Machine-learning estimates, not calculations

4H-silicon carbide (P6₃mc), complex of Si-site Se and Si-site Ag (Se_Si–Ag_Si) by estimated HSE06 => E_b for Ag_Si[2-] + Se_Si[0] ⇌ (Ag_Si-Se_Si)[2-] (isolated defects minus complex) 1.47 eV
monoclinic hafnium oxide, complex of interstitial vanadium and Hf-site Al by estimated HSE06 => E_b for Al_Hf[0] + vanadiumᵢ[3+] ⇌ (Al_Hf-vanadiumᵢ)[3+] (isolated defects minus complex) 1.1 eV
silicon-I, complex of interstitial vanadium and interstitial vanadium by ML-estimated HSE06 => E_b for vanadiumᵢ[+] + vanadiumᵢ[+] ⇌ (vanadiumᵢ-vanadiumᵢ)[2+] (isolated defects minus complex) 0.7 eV
theta-Al2O3 (C2/m), Nb on Al's site next to interstitial H by estimated HSE06 => E_b for neutral defects (isolated defects minus complex) 2.83 eV
IGZO (InGaZnO₄) (P2/m), complex of O-site Te and In-site Cd (Te_O–Cd_In), modeled as an ordered alloy by surrogate HSE06 => E_b for E_F at the CBM (isolated defects minus complex) 0.24 eV